Machine-learning estimates, not calculations

Crystal; Symmetry; Case; Method; Result
monoclinic HfO2; -; nearest-neighbor pair of interstitial Fe and substitutional Se on the O sublattice; surrogate HSE06; binding energy of the pair in charge state +7 -2 eV
Hf0.5Zr0.5O2 in hafnia's polar orthorhombic form, with Hf and Zr in alternate (001) planes; -; aluminum replacing a hafnium atom paired with substitutional indium on the zirconium sublattice; ML-estimated HSE06; binding energy (positive if they attract) (between neutral defects) 1.2 eV
4H-SiC; P63mc; B on Si's site next to Br on Si's site; ML-HSE06; charge-conserving binding energy for B_Si(-1) + Br_Si(0) → B_Si–Br_Si(-1) 0.37 eV
corundum (Al2O3); -; Cl on O's site next to interstitial O; ML-estimated HSE06; binding energy (positive if they attract) (Cl_O(+1) + O_i(0) → Cl_O–O_i(+1)) 0.4 eV
2H-MoS2; P63/mmc; vacancy of Mo next to interstitial vanadium (V, which isn't a vacancy); surrogate HSE; binding energy of the complex (positive means attraction) for Vac_Mo (q = -2) + vanadium_i (q = +2) → (Vac_Mo–vanadium_i) (q = 0) 3.05 eV
diamond cubic Si; -; interstitial Cr next to interstitial Ni; ML-estimated HSE06; binding energy (attraction positive) for Cr_i(+1) + Ni_i(0) → Cr_i–Ni_i(+1) 0.22 eV
rutile SnO2; -; first-neighbour pair formed by a single Ta atom replacing Sn and substitutional Nb on the Sn site; ML-estimated HSE06; defect-pair binding energy for Nb_Sn(+1) + Ta_Sn(+1) → Nb_Sn–Ta_Sn(+2) -0.22 eV
wurtzite GaN; -; Li_i interstitial beside a Be_i interstitial; ML-estimated HSE06; complex binding energy for total charge +3 -0.76 eV